Surrogate-model predictions for real and hypothetical materials:

ML-DFT-r2SCAN run on Sn2Y9GeTe6 (space group P21/m) finished: L* (CIELAB colour) = 65.0
ML-r2SCAN+rVV10 run on Zn(0001) deposited on NbB(010) (CrB structure) (remark: this method failed a lab check) finished: wetting angle θ = 0 deg
ML-r2SCAN+rVV10 shifted to the HSE06 gap run on C14I12CoN8 (space group I4/m) finished: estimated absorption onset energy minus bandgap = 0.576 eV
ML-DFT-r2SCAN run on ULaW4 (space group R3m) finished: modulus of the electron spin polarization P(EF) = 2.5 %
ML-DFT-r2SCAN run on Cu2YCa2Si2S (space group P63/mmc) finished: elastic stiffness constant C33 = 96 GPa
ML-DFT-r2SCAN run on La2Si2AgGe6N (space group Cmcm) finished: A^U = 0.220
ML-DFT-r2SCAN run on Sr3Ga9Al2 intermetallic (space group Immm) finished: percentage of solar radiation absorbed by an opaque slab = 33.4 %
ML-DFT-r2SCAN run on Nb4Zn intermetallic (space group I4/m) finished: V/N = 17.2 A^3/atom